Q: What does ML-r2SCAN with HSE06 band edges give for the 4H-SiC(000-1)/Ti5Sn3 interface (remark: this method failed a lab check)?
A: The n-SBH is 1.2 eV.

Task: estimate the ML-r2SCAN+D4 result for a neutral Se vacancy in AlGeSe (space group R-3m) (Se-rich).
Answer: defect formation energy 4.1 eV

Task: estimate the ML-HSE06 result for the (01-11) surface of Y2O3 (space group P-3m1) (from the bulk band edges).
Answer: VBM depth below vacuum 6.5 eV

Q: What does ML-HSE06 give for a (111)-oriented surface of scandium(III) sulfide (Sc2S3) (space group No. 206) (from the bulk band edges)?
A: The VBM depth below vacuum is 6.6 eV.

Q: What does ML-r2SCAN give for amorphous Ni-N-Mo-B (19 at.% N, 11 at.% Mo and 9 at.% B, balance Ni) (remark: a learned potential made the glass; the modulus is about 15% above a fully relaxed glass's)?
A: The Young's modulus is 135 GPa.

Task: estimate the ML-r2SCAN result for Cd14TiSb (space group P-1).
Answer: E_form 0.0 eV per atom

Q: What does ML-r2SCAN give for amorphous zirconium tantalum silicon yttrium oxide (Zr0.67Ta0.15Si0.15Y0.03O2.06) (remark: a learned potential made the glass)?
A: The zero-frequency dielectric constant is 19.

Task: estimate the ML-r2SCAN result for the (111) surface of NaSr2IrPtO8 (space group P4/mmm).
Answer: work function 5.4 eV

Task: estimate the ML-r2SCAN result for an isolated Hf solute atom in body-centered tetragonal indium.
Answer: enthalpy of dissolution of the solute from its elemental form 0.1 eV

Task: estimate the ML-r2SCAN+rVV10 result for Y8GaAg3Te4 (space group R-3m).
Answer: E_form -1.0 eV per atom

Q: What does ML-r2SCAN give for MnPd2Ag (space group No. 123)?
A: The predicted band gap is 0.0 eV.

Q: What does ML-r2SCAN with hybrid band edges give for amorphous La2O3 on monolayer WSe2 (remark: a learned potential made the glass; this method failed a lab check)?
A: The CBO (insulator relative to the semiconductor) is 3.1 eV.

Q: What does ML-r2SCAN give for CaLa3Sb6P2Ru8 (space group No. 186)?
A: The intrinsic resistivity at 300 K is 102 μΩ cm.

Q: What does ML-r2SCAN+rVV10 give for Ra8As4OH2 (space group I4/mmm)?
A: The hole effective mass mp* is 0.5 m_0.

Task: estimate the ML-r2SCAN result for Sc6C2SeS3 (space group No. 12).
Answer: predicted band gap 0.0 eV

Q: What does ML-r2SCAN give for ZnAuSbOSe2 (space group No. 2) (T = 300 K)?
A: The isotopically pure lattice thermal conductivity is 1.0 W m⁻¹ K⁻¹.

Q: What does ML-DD-RSH-CAM give for Cl_O in YMo2SbO9 (space group No. 15) (remark: further charges may be stable)?
A: The acceptor ionization energy (-/0) is 4.4 eV.

Task: estimate the ML-r2SCANh result for Li3GdS3 (space group No. 162).
Answer: static εr 11

Task: estimate the ML-r2SCAN+rVV10 result for amorphous boron lithium silicon oxide (B0.68Li0.24Si0.08O1.3) (remark: a learned potential made the glass).
Answer: Young's modulus 46 GPa

Q: What does ML-r2SCAN+rVV10 with HSE06 band edges give for Pnma germanium monosulfide (001) deposited on I-42d silver gallium selenide (101)?
A: The barrier height for holes going from the film to the substrate is 0.4 eV.

Q: What does ML-r2SCAN+rVV10 give for two-layer SnAs (remark: this method failed a lab check)?
A: The separation energy per unit area is 0.36 J/m^2.

Task: estimate the ML-r2SCAN+rVV10 result for hafnium(0001) on a Co-ended FeSi-type cobalt monosilicide (111) substrate (remark: this method failed a lab check).
Answer: interface separation energy 4.5 J/m^2

Task: estimate the ML-r2SCAN+rVV10 result for C7H6Br5 (space group P-1).
Answer: hole effective mass mp* 5 m_0

Task: estimate the ML-r2SCAN result for KSrNpO4 (space group No. 107).
Answer: conduction-band effective mass 5 m_0